Estimates for ideal, clean interfaces

LaAsTe(001) (Pnma) on Ge(110) (Fd-3m) by surrogate r²SCAN+rVV10 -> W_sep 1.02 J m-2
HgPo(100) (Fm-3m) on ZnIn2Te4(100) (I-4) by surrogate r²SCAN+rVV10 (remark: this method failed a lab check: work of separation) -> W_sep 0.32 J m-2
LuIr2(100) (Fd-3m) on CuCl(100) (F-43m) by surrogate r²SCAN+rVV10 (remark: this method failed a lab check: work of separation) -> W_sep 2.93 J m-2
Fd-3m YRh2(110) on P63/mmc MoS2(0001) by surrogate r²SCAN+rVV10 (remark: this method failed a lab check: work of separation) -> W_sep 1.69 J m-2
SiO2(001) (I-42d) on AlAsO4(01-12) (P3_121) by surrogate r²SCAN+rVV10 -> W_sep 2.28 J m-2
TaO2(110) (P4_2/mnm) on Nd2O2S(0001) (P-3m1) by surrogate r²SCAN+rVV10 (remark: this method failed a lab check: work of separation) -> W_sep 1.32 J m-2
Ti3AlC(100) (Pm-3m) on CdO(100) (Fm-3m) by surrogate r²SCAN+rVV10 (remark: this method failed a lab check: work of separation) -> W_sep 2.67 J m-2
NbFeSb(100) (F-43m) on BaSnO3(100) (Pm-3m) by surrogate r²SCAN+rVV10 -> W_sep 2.25 J m-2
LaCu2(0001) (P6/mmm) on NaN3(01-12) (R-3m) by surrogate r²SCAN+rVV10 (remark: this method failed a lab check: work of separation) -> W_sep 0.7 J m-2
CaAg(001) (Cmcm) on HfSi2(010) (Cmcm) by surrogate r²SCAN+rVV10 -> W_sep 2.06 J m-2
WP2(010) (Cmc2_1) on Ti3Al(10-10) (P6_3/mmc) by surrogate r²SCAN+rVV10 -> W_sep 3.59 J m-2
NiAs(10-10) (P6_3/mmc) on MoSi2(001) (I4/mmm) by surrogate r²SCAN+rVV10 -> W_sep 1.81 J m-2
P63/mmc Cd(10-10) on Immm V3B4(001) by surrogate r²SCAN+rVV10 -> W_sep 2.71 J m-2
TbZn(110) (Pm-3m) on ScS(100) (Fm-3m) by surrogate r²SCAN+rVV10 -> W_sep 1.44 J m-2
Pa(110) (I4/mmm) on SrMg(100) (Pm-3m) by surrogate r²SCAN+rVV10 -> W_sep 1.95 J m-2
RhTe(10-10) (P6_3/mmc) on CaAg(001) (Cmcm) by surrogate r²SCAN+rVV10 -> W_sep 1.68 J m-2